Properties predicted by machine learning for materials that may not exist (not calculations)

| formula | symmetry | system | functional | remark | result |
|---|---|---|---|---|---|
| Si–Y–Al–O–N glass (22.4 at.% Si, 9.1 at.% Y, 6.5 at.% Al, 49.6 at.% O and 12.4 at.% N) | - | - | ML-r2SCAN | a learned potential made the glass | estimated gap with tail states 3.8 eV |
| AlWN glass (atomic ratio Al:W:N = 64:20:16) | - | - | ML-r2SCAN | a learned potential made the glass | formation energy -0.2 eV/atom |
| Ni2In on GaP(001) | - | - | ML-r2SCAN | - | interface energy 0.2 J/m² |
| trigonal MgAg<sub>12</sub>Zn<sub>6</sub> | #162 | - | ML-r2SCAN | - | estimated band gap 0.0 eV |
| GeSbSeS glass (atomic ratio Ge:Sb:Se:S = 18:36:25:21) | - | - | ML-HSE06 | a learned potential made the glass | estimated gap without tail states 1.7 eV |
| Ir<sub>2</sub>Si (001) on a Cu<sub>3</sub>NbS<sub>4</sub> (110) substrate | - | - | ML-r2SCAN+rVV10 | this method failed a lab check | work of separation 1.6 J/m² |
| LaPO4 | I41/a | (001) surface | ML-RPBE | - | adsorption energy of H by RPBE 1.5 eV |
| monoclinic MnBaTe | #14 | (100)-oriented surface, from the bulk band edges | ML-r2SCAN | - | ionization potential 3.5 eV |